Surrogate-model predictions

compound	symmetry	system	theory	remark	result
rutile SnO2	-	complex of an Al atom occupying a Sn site and Cd substituting for Sn	ML-HSE06	shallow levels aren't counted	thermodynamic charge transition level (+1/0) from the valence band 0.36 eV
beta-Si3N4	P63/m	single Ga atom replacing Si immediately neighbouring the Br-on-N substitution	surrogate HSE06	-	fixed-charge binding energy (q = -3) -0.66 eV
wurtzite GaN	-	Ti at a site normally held by Ga and Al on the Ga sublattice side by side	ML-estimated HSE06	shallow levels aren't counted	+1/0 ionization level above the VBM 2.85 eV
monoclinic ZrO2	-	P on O's site next to Si on Zr's site	ML-estimated HSE06	shallow levels aren't counted	position of the +7/+5 level above the VBM 1.23 eV
wurtzite AlN	-	complex of indium replacing an aluminum atom and a zinc atom occupying an aluminum site	ML-HSE06	-	fixed-charge binding energy (q = -1) -0.02 eV
CuAu-I ordered InGaAs2	P-4m2	Sc replacing a Ga atom beside F replacing an As atom, an ordered alloy	estimated HSE06	shallow levels aren't counted	E(+2/0) − E_VBM 0.42 eV
β-Ga2O3	-	O substituting for Ga beside Nb replacing a Ga atom	surrogate HSE06	-	binding energy, neutral complex from neutral partners 2.29 eV
zinc-blende GaSb	-	Re on Ga moving with a neighbouring V_Ga [0]	ML-estimated r2SCAN	-	migration enthalpy 1.76 eV
zinc-blende ZnS	-	Ti on Zn moving with a neighbouring V_Zn carrying total charge -1	ML-estimated r2SCAN	-	migration energy 1.61 eV
baddeleyite-type HfO2	-	Na on Hf's site next to interstitial Mn	ML-predicted HSE06	-	binding energy (positive if they attract) (Na_Hf(-3) + Mn_i(+3) → Na_Hf–Mn_i(0)) 3.37 eV
4H-SiC	P63mc	Ag on the Si sublattice directly beside the C-on-Si substitution	estimated HSE06	-	binding energy at E_F = mid-gap 0.62 eV
Si-I	-	N_Si-Na_Si pair	estimated HSE06	shallow levels aren't counted	transition level below conduction band (0/-1) 0.21 eV
zinc-blende AlAs	-	carbon replacing an aluminum atom paired with a Ge_Al substitution	surrogate HSE06	-	binding energy (positive if they attract) (Fermi level at mid-gap) -0.27 eV
zircon, ZrSiO4	-	Mo on the Si sublattice with Fe at an interstitial site as its nearest neighbour	ML-predicted HSE06	shallow levels aren't counted	E_C − ε(+1/0) 2.31 eV
hexagonal La2O3	-	Al on the La sublattice immediately neighbouring Ta at a site normally held by La	estimated HSE06	shallow levels aren't counted	E(+3/+2) − E_VBM 0.4 eV
HfZrO4	Pc	one Ga atom in place of a host Hf atom and Zn at a site normally held by Hf side by side, an ordered alloy	surrogate HSE06	-	binding energy of the neutral pair 0.96 eV
cubic In2O3	-	1NN complex of an interstitial O atom with the S_O substitutional defect	surrogate HSE06	-	binding energy (positive if they attract) (Fermi level at the host's own trapped hole's level) 0.35 eV
C	Fd-3m	In occupying one C site as a nearest neighbour of substitutional Si on the C site	ML-estimated HSE06	-	binding energy (positive if they attract) (between neutral defects) -1.01 eV
α-Al2O3	-	C at a site normally held by O next to Na occupying one Al site	ML-estimated HSE06	shallow levels aren't counted	depth of the +5/+4 level below the CBM 7.41 eV
InGaZnO4	P2/m	Co interstitial, q = +3, ordered crystalline	ML-estimated r2SCAN	-	hopping barrier for long-range diffusion 1.25 eV
diamond-cubic Ge	Fd-3m	nearest-neighbor pair of K in place of one Ge atom and C at a Ge site	ML-HSE06	shallow levels aren't counted	CBM-referenced depth of ε(0/-1) 0.48 eV
cubic BAs	F-43m	complex of Ti at a B site and interstitial Cu	ML-predicted HSE06	shallow levels aren't counted	transition level above valence band (+1/0) 1.39 eV
cuprite Cu2O	-	As on O's site next to N on O's site	ML-predicted HSE06	-	energy gain upon As_O(+1) + N_O(0) → As_O–N_O(+1) 1.08 eV
molybdenite (MoS2)	P63/mmc	As on the Mo site paired with a C atom occupying a Mo site	ML-HSE06	-	pair binding energy for a Fermi level at the conduction band's bottom -0.44 eV
TiN	Fm-3m	Co migration by the vacancy mechanism, rock-salt, on N's site, paired with a vacancy of N	estimated r2SCAN	-	migration barrier 3.55 eV
rhombohedral LaAlO3	-	P_O-V_Al pair	ML-estimated HSE06	-	pair binding energy at total charge -3 0.88 eV
alpha-SnO	P4/nmm	Sn monovacancy as a nearest neighbour of Mg occupying one Sn site	estimated HSE06	shallow levels aren't counted	thermodynamic charge transition level (0/-2) from the valence band 0.04 eV
YF3	Pnma	interstitial B diffusion, orthorhombic, charge -1	ML-predicted r2SCAN	-	migration barrier 1.05 eV
rutile GeO2	-	nearest-neighbour configuration of Li at an interstitial site and the La-on-Ge substitution	ML-predicted HSE06	-	complex binding energy, La_Ge(0) + Li_i(+1) → La_Ge–Li_i(+1) 0.38 eV
wurtzite ZnO	-	In at a site normally held by Zn in the first coordination shell of substitutional Nb on the Zn site	surrogate HSE06	shallow levels aren't counted	depth of the +4/+3 level below the CBM 1.43 eV
zinc-blende GaAs	F-43m	Si occupying one Ga site as a nearest neighbour of Te at a site normally held by As	estimated HSE06	shallow levels aren't counted	transition level above valence band (+2/0) 1.22 eV
bromellite (BeO)	-	C-on-O substitution with W substituting for Be as its nearest neighbour	ML-estimated HSE06	shallow levels aren't counted	position of the +5/+2 level above the VBM 0.77 eV